ML estimates for known or invented materials (not calculations):

| Formula | Method | Remark | Result |
|---|---|---|---|
| amorphous Ge12Sb15Te32Se41 | ML-HSE06 | a learned potential made the glass | predicted band gap (tail states excluded) 1.64 eV |
| amorphous Ge24As21Se55 | ML-r²SCAN+D3 | a learned potential made the glass | predicted band gap (tail states excluded) 1.61 eV |
| amorphous Ge20As43Se24S13 | ML-r²SCAN+D3 | a learned potential made the glass | predicted band gap (tail states excluded) 1.48 eV |
| amorphous Si84Sr9Ti7 oxynitride with 8% N | ML-r2SCAN | a learned potential made the glass | predicted gap with tail states 2.76 eV |
| amorphous Si0.87Ti0.13O1.581N0.279 | ML-r2SCAN | a learned potential made the glass | predicted gap with tail states 2.36 eV |
| amorphous Ga7Sb5S88 | ML-HSE06 | a learned potential made the glass | predicted band gap (tail states excluded) 2.44 eV |
| amorphous Ge21Te79 | ML-r²SCAN+D3 | a learned potential made the glass | predicted band gap (tail states excluded) 0.92 eV |
| amorphous Sb oxynitride with 37% N | ML-HSE06 | a learned potential made the glass | predicted gap with tail states 2.48 eV |
| amorphous Si0.79Sc0.21O1.65N0.163 | ML-r2SCAN | a learned potential made the glass | predicted gap with tail states 3.71 eV |
| amorphous Si0.68Mg0.32O0.948N0.488 | ML-HSE06 | a learned potential made the glass | predicted gap with tail states 4.32 eV |
| amorphous Ge43Si17Se19S21 | ML-HSE06 | a learned potential made the glass | predicted band gap (tail states excluded) 1.82 eV |
| amorphous Sc6Ge26As12Se56 | ML-HSE06 | a learned potential made the glass | predicted band gap (tail states excluded) 2.15 eV |
| amorphous Ge28Si11As23Te38 | ML-r²SCAN+D3 | a learned potential made the glass | predicted band gap (tail states excluded) 1.09 eV |
| amorphous 88TeO2·8.7Al2O3·3.3SrO | ML-HSE06 | a learned potential made the glass | predicted gap with tail states 3.47 eV |
| amorphous Al50Si31Sc19 oxide | ML-r2SCAN | a learned potential made the glass | predicted gap with tail states 4.30 eV |
| amorphous Si19Sb20Se61 | ML-HSE06 | a learned potential made the glass | predicted band gap (tail states excluded) 2.40 eV |